ML estimates for possibly hypothetical materials

We ran ML-r²SCAN on NiMo7Pd28Pt28 [I4/mmm] and found that its perceptual lightness L* is 88.2. When tetragonal YGdAs₂O₈ [I4̄m2, #119] is calculated with ML-r²SCAN shifted to the HSE06 gap, the photon energy at which the direct absorption coefficient reaches 1 μm⁻¹ is 6.38 eV. We ran ML-r²SCAN+rVV10 on monoclinic Cu₃TiP₂ [C2/m, #12] and found that its imaginary part of the interband dielectric function at 3 eV is 15.4. We ran ML-r²SCAN shifted to the HSE06 gap+SOC on Ti7V(CO3)16 [P-1] and found that its photon energy at which the direct absorption coefficient reaches 10 μm⁻¹ is 3.54 eV.